TaPrMoW's ML-estimated hardness is 190 HV.